# A fitted model's guesses for materials that may not exist

When a neutral Ru vacancy (VRu) in Mn3RuSi (space group P4/nmm) (Ru-rich) is calculated with ML-DFT (r2SCAN), the ΔEf is 1.61 eV.

We ran ML-DFT (r2SCAN) on CoRh2Pd (space group R3m) and found that its E_f is 0.06 eV atom⁻¹.

When P63/mmc InGaO3(11-20) on Fddd SrN6(011) is calculated with ML-r2SCAN+rVV10 (remark: this method failed a lab check), the work of separation per unit area is 0.82 J m⁻².

When the (0001) surface of LaVGe3 (space group P63/mmc) is calculated with ML-DFT-PBEsol, the surface energy is 1.39 J m⁻².

When NaKPuCl6 (space group P-31c) is calculated with ML-r2SCAN+U, the E_f is -2.14 eV atom⁻¹.

We ran ML-DFT (r2SCAN) on PrW2Si2C (space group P4/mmm) and found that its shear modulus μ is 115 GPa.

We ran ML-r2SCAN+U on Sr2NiF6 (space group Pbca) and found that its conduction-band effective mass is 39 mₑ.

We ran ML-DFT (r2SCAN) on AuTaO4 (space group C2/c) and found that its optical permittivity ε_opt is 5.33.

We ran ML-DFT (r2SCAN) on Ba3La2(CO3)5F2 (space group C2/m) and found that its bulk modulus B is 74 GPa.

When amorphous aluminum hafnium oxide (Hf/(Al+Hf) = 0.45) is calculated with ML-r2SCAN+rVV10 (remark: a learned potential made the glass), the formation energy relative to the pure elements is -3.47 eV atom⁻¹.

We ran ML-r2SCAN+U on the (011) surface of FeGeO3 (space group Pmma) and found that its ionization energy is 5.27 eV.

When amorphous barium hafnium niobium oxide (Hf/(Ba+Hf+Nb) = 0.34, Nb/(Ba+Hf+Nb) = 0.14) is calculated with ML-r2SCAN with HSE06's shift (remark: a learned potential made the glass; this method failed a lab check), the estimated Tauc gap is 4.89 eV.

When Pm-3m ScRh3(111) on Pnma TiSi(001) is calculated with ML-r2SCAN+rVV10 (remark: this method failed a lab check), the work of separation per unit area is 4.19 J m⁻².

When a (20-21)-oriented surface of Y3AgSiSe7 (space group P63) is calculated with ML-r2SCAN+D4, the ionization energy is 5.54 eV.

We ran ML-DFT (r2SCAN) on a (20-1)-oriented surface of Ti4PtZn (space group C2/m) and found that its surface energy is 2.07 J m⁻².

We ran ML-r2SCAN with hybrid band edges on an a-Dy0.6Y0.4O1.5/GaSb stack (remark: a learned potential made the glass; this method failed a lab check; 4f levels left out) and found that its ΔEc (insulator relative to the semiconductor) is 2.02 eV.